KxNa1−xSbO3 (x = 0.5)/BaxSr1−xHfO3 (x = 0.5) heterostructure, strained to SrHfO3 (001) by an ML model of a dielectric-dependent hybrid + SOC (remark: this method failed a lab check) → conduction-band offset (Ba0.5Sr0.5HfO3 minus K0.5Na0.5SbO3) 3.95 eV
BaTiO3/LaScO3 heterostructure, strained to Sr0.5Ca0.5ZrO3 (001) by an ML model of a dielectric-dependent hybrid + SOC (remark: this method failed a lab check) → conduction-band offset (LaScO3 minus BaTiO3) 2.75 eV
β-(InxGa1−x)2O3 (x = 0.125)/β-AlGaO3 heterostructure, strained to β-Al0.75Ga1.25O3 (−201) by an ML model of a dielectric-dependent hybrid + SOC (remark: this method failed a lab check) → conduction-band offset (β-AlGaO3 minus β-In0.25Ga1.75O3) 0.97 eV
BaSnO3/CaxPb1−xZrO3 (x = 0.5) heterostructure, strained to LaScO3 (001) by an ML model of a dielectric-dependent hybrid + SOC (remark: this method failed a lab check) → conduction-band offset (Ca0.5Pb0.5ZrO3 minus BaSnO3) 2.55 eV
β-(AlxGa1−x)2O3 (x = 0.375)/β-Al0.25In0.5Ga1.25O3 heterostructure, strained to β-Al1.25Ga0.75O3 (001) by an ML model of a dielectric-dependent hybrid + SOC (remark: this method failed a lab check) → conduction-band offset (β-Al0.25In0.5Ga1.25O3 minus β-Al0.75Ga1.25O3) -1.02 eV
CaSnxTi1−xO3 (x = 0.25)/PbSnxTi1−xO3 (x = 0.25) heterostructure, strained to SrTiO3 (001) by an ML model of a dielectric-dependent hybrid + SOC (remark: this method failed a lab check) → conduction-band offset (PbSn0.25Ti0.75O3 minus CaSn0.25Ti0.75O3) -0.41 eV
β-Al0.5In0.25Ga1.25O3/β-Al0.5In0.5GaO3 on β-Ga2O3(−201) by an ML model of a dielectric-dependent hybrid + SOC (remark: this method failed a lab check) → conduction-band offset (β-Al0.5In0.5GaO3 minus β-Al0.5In0.25Ga1.25O3) -0.17 eV
PbSnO3/BiInO3 on BiAl0.75Lu0.25O3(001) by an ML model of a dielectric-dependent hybrid + SOC (remark: this method failed a lab check) → conduction-band offset (BiInO3 minus PbSnO3) 0.75 eV